ML estimates for possibly hypothetical materials (not calculations)

We ran ML-r2SCAN and r2SCAN+rVV10 on Sr₄OF₆ (P6₃mc, hexagonal) and found that its highest polar longitudinal frequency is 474 cm-1.
We ran ML-r2SCAN and r2SCAN+rVV10 on HfSnS3 (Pnma) and found that its highest polar longitudinal frequency is 341 cm-1.
When Mg₂Si₂TcP₈ (C2, monoclinic) is calculated with ML-r2SCAN+rVV10 and r2SCAN, the highest polar longitudinal frequency is 543 cm-1.
When Rb₂TcBr₅F (I4mm, tetragonal) is calculated with ML-r2SCAN+rVV10 and r2SCAN, the highest polar longitudinal frequency is 508 cm-1.
When CsNiH₃ (P6₃/mmc, hexagonal) is calculated with ML-r2SCAN and r2SCAN+rVV10, the highest polar longitudinal frequency is 1423 cm-1.
We ran ML-r2SCAN+rVV10 and r2SCAN on SnSeO₄ (P1̄, triclinic) and found that its highest polar longitudinal frequency is 885 cm-1.
When BaGe₂P₂ (P4₂mc, tetragonal) is calculated with ML-r2SCAN and r2SCAN+rVV10, the highest polar longitudinal frequency is 373 cm-1.
We ran ML-r2SCAN and r2SCAN+rVV10 on Cs₆Co₃AsIrSe₇ (P4/n, tetragonal) and found that its highest polar longitudinal frequency is 292 cm-1.